formula	space group	case	method	remark	result
β-Al₀.₇₅In₀.₅Ga₀.₇₅O₃/β-(Al₀.₃₇₅Ga₀.₆₂₅)₂O₃ heterojunction on β-In₀.₂₅Ga₁.₇₅O₃(−201)	-	-	an ML model of a dielectric-dependent hybrid + SOC	this method failed a lab check	ΔEc (second layer relative to the first layer) 0.25 eV
PaIn₈Os₂Pd₂Rh	P4/nmm, No. 129	-	ML-DFT (r2SCAN)	-	ħω_p 3.50 eV
TaH37C15N12	Pcca	neutral Ta vacancy, Ta-rich	ML-DFT (r2SCAN)	-	formation enthalpy 4.66 eV
monolayer PtS2 on Cr(110)	-	-	ML-r2SCAN+rVV10 with HSE06 band edges	this method failed a lab check	φBn 1.42 eV
cubic cadmium selenide (110)/PZT 50/50 (110) [perovskite (100)] interface	-	-	ML-r2SCAN+rVV10	this method failed a lab check	work of separation per unit area 0.64 J m⁻²
MgNiAl	Imma, No. 74	-	ML-DFT (r2SCAN)	-	rigidity modulus 76 GPa
V4GaNi6C6	I4mm	-	ML-DFT (r2SCAN)	-	ħω_p 2.39 eV
SnY₆Si₂S₁₄	P3, No. 143	-	ML-DFT (r2SCAN)	-	bulk modulus B0 66 GPa
RbCuErS3	Cmcm	-	ML-DFT (r2SCAN)	4f levels left out	estimated bandgap 0.00 eV
SrScCaAu₂	P4/nmm, No. 129	-	ML-DFT (r2SCAN)	-	estimated bandgap 0.00 eV
bcc Cr	-	dilute-limit Ti incorporation	ML-DFT (r2SCAN)	-	solution enthalpy referenced to the pure solute element 0.39 eV
rhodium(III) oxide (001)/MgPd(100) interface	-	-	ML-r2SCAN+rVV10	this method failed a lab check	work of separation per unit area 3.16 J m⁻²